Predictions of a model fitted to DFT.

## Tb(CN2)F (Cmcm)
ML-HSE06 results
electronic permittivity: 3.77

## MgSiP2 (Pmc21), (111) surface, from the bulk band edges
ML-HSE06 results
ionization energy: 5.43 eV

## β-Al$_{x}$In$_{1-x}$GaO$_{3}$ (x = 0.5)/β-Al$_{0.25}$In$_{0.25}$Ga$_{1.5}$O$_{3}$ heterojunction grown on β-In$_{0.25}$Ga$_{1.75}$O$_{3}$(010)
an ML model of a dielectric-dependent hybrid with spin–orbit coupling results
remark: this method failed a lab check
hole barrier from the first layer into the second: 0.16 eV

## monolayer InSe on Cr(110)
ML-r2SCAN+rVV10 with HSE06 band edges results
remark: this method failed a lab check
electron barrier: 0.93 eV